Rough figures, taken from calculations and perturbed at random.

The value we adopt for the approximate HSE06 E(impurity at interface) − E(impurity in bulk Ge) of magnesium occupying the germanium site at the interface of GaAs grown on (110)-oriented germanium (incorporated dose: 1.46x10^14 at/cm2) is -0.4 eV.
The approximate r2SCAN E(solute at interface) − E(solute in bulk Al0.25Ga0.75N) for the Si-on-Al or Si-on-Ga substitutional defect at the interface of Al0.25Ga0.75N on (0001) GaN (incorporated dose: 2.85x10^14 at/cm2) is 0.0 eV.
The entry for interfacial N-site P in the Al0.25Ga0.75N/GaN(0001) heterostructure (incorporated dose: 2.85x10^14 at/cm2) records the approximate r2SCAN E(solute at interface) − E(solute in bulk Al0.25Ga0.75N) as about -0.3 eV.
We consider the Ge-on-Ga or Ge-on-In substitutional defect at the interface of In0.25Ga0.75As on (001) GaAs (incorporated dose: 1.56x10^14 at/cm2), for which the approximate r2SCAN E(solute at interface) − E(solute in bulk In0.25Ga0.75As) is about 0.07 eV.
Result for P in place of Ge or Si at the interface of Ge on Si(001) (1.69×10¹⁴ per cm²), approximate r2SCAN level, E(impurity at interface) − E(impurity in bulk Ge): about -0.35 eV.
Approximate HSE06 E(impurity at interface) − E(impurity in bulk Ge) for an interstitial Br atom at the Si0.5Ge0.5-on-Ge(001) interface (incorporated dose: 1.55x10^14 at/cm2) (remark: the alloy is an ordered stand-in): -0.1 eV.
[approximate r2SCAN] The E(impurity at interface) − E(impurity in bulk Ge) for an interstitial Cl atom at the Si0.5Ge0.5-on-Ge(001) interface (incorporated dose: 0.78x10^14 at/cm2) (remark: the alloy is an ordered stand-in) is -0.1 eV.
In this work, the E(solute at interface) − E(solute in bulk Al0.5Ga0.5As) for the B-on-Al or B-on-Ga substitutional defect at the interface of Al0.5Ga0.5As on (001) GaAs (incorporated dose: 0.78x10^14 at/cm2) at the approximate r2SCAN level is about 0.0 eV.
Note on O as an interstitial at the interface of GaAs on Ge(001) (0.78×10¹⁴ per cm²) (remark: a nearly equal site gives another shift): E(impurity at interface) − E(impurity in bulk Ge) with approximate r2SCAN is -0.02 eV.
Approximate r2SCAN puts the E(solute at interface) − E(solute in bulk GaAs) for the Mg-on-Ga or Mg-on-In substitutional defect at the interface of In0.5Ga0.5P on (001) GaAs (incorporated dose: 0.78x10^14 at/cm2) at -0.11 eV.
For the B-on-Al or B-on-Ga substitutional defect at the interface of Al0.25Ga0.75N on (0001) GaN (incorporated dose: 2.85x10^14 at/cm2), approximate HSE06 gives the E(solute at interface) − E(solute in bulk GaN) as -0.14 eV.
Next is the Te-on-As or Te-on-P substitutional defect at the interface of In0.5Al0.5As on (001) InP (incorporated dose: 0.72x10^14 at/cm2), where approximate r2SCAN puts the E(solute at interface) − E(solute in bulk In0.5Al0.5As) at -0.13 eV.
The value we adopt for the approximate HSE06 E(impurity at interface) − E(impurity in bulk Ge) of the Ge/Si(111) heterostructure with an interfacial Ge or Si atom replaced by Be (incorporated dose: 1.95x10^14 at/cm2) is 0.18 eV.
Using approximate r2SCAN, we find that the E(solute at interface) − E(solute in bulk Si0.5Ge0.5) for the Si0.5Ge0.5/Ge(001) heterojunction with an interfacial Ge or Si atom replaced by As (incorporated dose: 1.55x10^14 at/cm2) (remark: the alloy is an ordered stand-in) is 0.11 eV.
Within approximate r2SCAN, the E(solute at interface) − E(solute in bulk GaAs) for Mg in place of Al or Ga at the interface of AlAs on GaAs(001) (1.56×10¹⁴ per cm²) comes to -0.1 eV.
